Estimates, from a fitted model

Columns: ML-estimated bandgap [eV]; ML-estimated linear thermal expansion coefficient [ppm/°C]; ML-estimated electronic dielectric constant
Ga1.73As0.27O3, 4.56 7.7 3.43
K2CdTe2, 2.62 25.3 4.69
GeS0.1Se1.9, 2.31 11.1 6.4
Cs2SnBr1.22Cl4.78, 4.12 39.8 2.82
Cs3Bi7O12 (space group Cm), 2.70 18.9 4.52
SrLa1.2B0.8Te5O14, 3.83 14.9 4.04
Cd1.9Ca0.1NF, 2.54 14.2 4.85
Sr0.92Ba0.08ZnSnTe4, 0.92 16.8 8.2
As1.82Cu0.18S3, 1.70 18.9 7.6
RbHSN0.1O3.9, 6.61 34.1 2.16
LiHgAsO4, 3.40 13.8 3.47
La0.3C0.7N0.94, 3.72 11.1 4.20
Ga1.8Cu0.2Se2.85, 1.89 9.8 6.8
Pt0.05Au0.95AlB14, 1.51 5.7 8.7
KNaTeO4, 3.48 24.3 2.63
AgCoSe2 (space group P-42c), 0.39 11.5 13.3